Learned estimates of DFT results for real and hypothetical materials

monoclinic C$_{20}$S$_{2}$BrN$_{3}$F$_{12}$ [P2$_{1}$] was studied in ML-HSE06 hybrid DFT, where its predicted least direct gap equals 2.57 eV.

orthorhombic InCa$_{2}$F$_{11}$ [Ibam] was studied in ML-HSE06 hybrid DFT, where its predicted least direct gap equals 3.95 eV.

Within ML-HSE06 hybrid DFT, triclinic P$_{12}$H$_{30}$W$_{2}$O$_{14}$ [P$\bar{1}$] is found to have a predicted least direct gap of 3.09 eV.

tetragonal Ag$_{5}$ScI$_{8}$ [I$\bar{4}$m2] was studied in ML-HSE06 hybrid DFT, where its predicted least direct gap equals 3.16 eV.

hexagonal BaSc$_{2}$MnHPO$_{2}$I$_{2}$ [P6$_{3}$mc] was studied in ML-r2SCAN meta-GGA, where its predicted least direct gap equals 1.67 eV.

orthorhombic TlVO(WO$_{4}$)$_{2}$ [P2$_{1}$2$_{1}$2$_{1}$] was studied in ML-HSE06 hybrid DFT, where its predicted least direct gap equals 3.07 eV.

Within ML-HSE06 hybrid DFT, YAgSeS [Cmm2] is found to have a predicted least direct gap of 2.11 eV.

monoclinic GeSnSiO$_{6}$ [Cm] was studied in ML-r²SCAN+rVV10, where its predicted least direct gap equals 2.81 eV.